Estimates, from a fitted model

Ti0.49Sn0.51Te2 — ML-estimated photoelectric work function: 4.44 electronvolts